Estimated by a model fitted to DFT

At the ML-HSE06 level, a complex of nitrogen substituting for germanium and phosphorus substituting for germanium in germanium shows a binding energy of the 0 complex of 1.1 eV.
At the ML-estimated HSE06 level, Nb at a Hf site paired with Sc replacing a Hf atom in hafnon (HfSiO4) (remark: shallow levels aren't counted) shows a ε(-1/-2) − E_V of 5.45 eV.
At the surrogate DFT-HSE06 level, the complex formed by an interstitial vanadium atom and substitutional aluminum in Si shows a complex binding energy for neutral pair from neutral constituents (isolated defects minus complex) of 1.69 eV.
At the ML-HSE06 level, a nearest-neighbor pair of P on the B site and Al on the B site in h-BN (P63/mmc) (remark: shallow levels aren't counted) shows a transition level above valence band (0/-1) of 4.85 eV.
According to ML-r2SCAN, vacancy-assisted Re on Si sites (with V_Si) [+2] in SiC (4H) has a migration barrier of 5 eV.
According to surrogate HSE06, a complex of an Ag atom occupying an In site and Ga replacing an In atom in bixbyite In2O3 (Ia-3) has a defect-pair binding energy for Ag_In(-1) + Ga_In(0) → Ag_In–Ga_In(-1) of 0.24 eV.
According to estimated HSE06, Cu on the Ga sublattice adjacent to the Cl_As substitutional defect in zinc-blende GaAs (F-43m) has an equilibrium binding energy at the conduction band's bottom of 1.12 eV.
At the ML-predicted HSE06 level, a complex of a Hf atom occupying a Ga site and an extra, interstitial N atom in wurtzite GaN (P63mc) (remark: shallow levels aren't counted) shows a transition level above valence band (+1/0) of 1.7 eV.
At the surrogate HSE06 level, a single Fe interstitial paired with the Mn-on-Al substitution at nearest-neighbour distance in wurtzite AlN (remark: shallow levels aren't counted) shows a +1/0 level below the conduction band minimum of 3.62 eV.
At the estimated HSE06 level, an O interstitial beside C substituting for O in hexagonal La2O3 (remark: shallow levels aren't counted) shows a E(+6/+4) − E_VBM of 0.86 eV.
According to ML-predicted HSE06, the Ta-on-Cu substitution adjacent to the Lu_Cu substitutional defect in cuprite Cu2O (remark: shallow levels aren't counted) has a +3/+2 charge-state transition energy above the VBM of 0.35 eV.
According to surrogate HSE06, substitutional Mo on the Al sublattice paired with substitutional P on the O sublattice in alpha-Al2O3 (R-3c) has a binding energy (positive if they attract) (Fermi level at the valence band's top) of -3.77 eV.